These calculated values have been blurred a little, so none is exact.

The pairing energy (positive if bound) for neutral defects obtained with approximate HSE06 for sulfur at a substitutional site paired with tin at a substitutional site in cubic diamond (carbon) (remark: S_C–Sn_C(0) has rearranged away from the named sites; the host may rearrange around S_C–Sn_C(0); S_C–Sn_C(0) may not be converged) is about 0.43 eV.
Method: approximate HSE06; property: highest TS energy among impurity hops; structure: vacancy-assisted diffusion of substitutional beryllium on gallium sites in zincblende gallium phosphide (F-43m, cubic, charge state -4) (remark: The guest and the vacancy have formal charges of one sign, so they may repel, and be kept together only by the definition); value: about 2.2 eV.
In this work, the (-1/-2) thermodynamic transition level above the valence band edge for substitutional lanthanum on the hafnium site paired with substitutional niobium on the hafnium site in monoclinic hafnia (P21/c, monoclinic) at the approximate PBE0 level is 5.12 eV.
Approximate HSE06 pairing energy (positive if bound) for neutral defects for Ta on Hf's site next to interstitial H in monoclinic HfO2 (P21/c): 2.54 eV.
The approximate r2SCAN+rVV10 with HSE06 band edges value of the band offset CBM(film) − CBM(substrate) for IrSb3(110) deposited on CaZn2P2(10-11) is -0.37 eV.
The approximate r2SCAN+rVV10 result for the rigid work of separation of the Ti(10-11)/1L-PtSe2 junction (remark: the sheet didn't stay whole) is about 5.84 J/m^2.
We report the approximate r2SCAN+rVV10 with HSE06 band edges p-SBH for rhombohedral MoS2(0001) with a MnPt(101) overlayer (remark: this method failed a lab check: a barrier's change between two metals on one substrate) as 1.25 eV.
For S_Ge or S_Si at the Ge/Si0.25Ge0.75(001) heterointerface (0.79×10¹⁴ per cm²) (remark: the alloy is an ordered stand-in), the approximate r²SCAN solute segregation energy ΔE_seg referenced to a bulk-like site in Ge is -0.1 eV.
Approximate HSE06 | Al on Si's site next to B on Si's site in beta-Si3N4 (P63/m) (remark: the host may rearrange around Al_Si–B_Si(+1)) | pairing energy (positive if bound) for Fermi level at the valence band maximum | about 1.39 eV
For a system consisting of Y on Hf's site next to interstitial H in HfZrO4 (Pc, an ordered alloy), the approximate HSE06 pairing energy (positive if bound) for neutral defects is about 5.02 eV.
The entry for vacancy-assisted diffusion of substitutional hafnium on scandium sites in bixbyite scandia (Ia-3, cubic, charge state -2) records the approximate r²SCAN migration barrier for 3D percolation as 3.20 eV.
